TiSe$_{2}$/PdSe$_{2}$ monolayer junction; ML-r2SCAN+rVV10 with HSE06 band edges (remark: this method failed a lab check); electron barrier 1.61 eV
TaS$_{2}$/ZrSe$_{3}$ monolayer junction; ML-r2SCAN+rVV10 with HSE06 band edges (remark: this method failed a lab check); electron barrier 1.10 eV
monolayer WSSe (S side down) on Sn(100); ML-r2SCAN+rVV10 with HSE06 band edges (remark: this method failed a lab check); electron barrier 0.49 eV
Td-MoTe$_{2}$/α-In$_{2}$Se$_{3}$ monolayer (octahedral In down) junction; ML-r2SCAN+rVV10 with HSE06 band edges (remark: this method failed a lab check); electron barrier -0.18 eV
RhTe$_{2}$/WSSe monolayer (Se side down) junction; ML-r2SCAN+rVV10 with HSE06 band edges (remark: this method failed a lab check); electron barrier 1.48 eV
monolayer ZrS3 on Ti2CCl2; ML-r2SCAN+rVV10 with HSE06 band edges (remark: this method failed a lab check); electron barrier 0.23 eV
ZrSiS/ZrNCl monolayer junction; ML-r2SCAN+rVV10 with HSE06 band edges (remark: this method failed a lab check); electron barrier 0.34 eV
monolayer ZrSe3 on Ir(100); ML-r2SCAN+rVV10 with HSE06 band edges (remark: this method failed a lab check); electron barrier 0.21 eV
Td-WTe$_{2}$/Sb$_{2}$Te$_{3}$ monolayer junction; ML-r2SCAN+rVV10 with HSE06 band edges (remark: this method failed a lab check); electron barrier 0.29 eV
TaSe$_{2}$/SnSe$_{2}$ monolayer junction; ML-r2SCAN+rVV10 with HSE06 band edges (remark: this method failed a lab check); electron barrier 0.52 eV
Sb (01$\bar{1}$2)/BiOCl monolayer junction; ML-r2SCAN+rVV10 with HSE06 band edges (remark: this method failed a lab check); electron barrier -0.17 eV
NbS$_{2}$/PbI$_{2}$ monolayer junction; ML-r2SCAN+rVV10 with HSE06 band edges (remark: this method failed a lab check); electron barrier 1.93 eV
Zn (0001)/PtSe$_{2}$ monolayer junction; ML-r2SCAN+rVV10 with HSE06 band edges (remark: this method failed a lab check); electron barrier 0.61 eV
CoSi$_{2}$ (110)/HfSe$_{2}$ monolayer junction; ML-r2SCAN+rVV10 with HSE06 band edges (remark: this method failed a lab check); electron barrier 0.30 eV
TiSe$_{2}$/PtTe$_{2}$ monolayer junction; ML-r2SCAN+rVV10 with HSE06 band edges (remark: this method failed a lab check); electron barrier 0.98 eV
monolayer WSe2 on CoSi2(110); ML-r2SCAN+rVV10 with HSE06 band edges (remark: this method failed a lab check); electron barrier 0.86 eV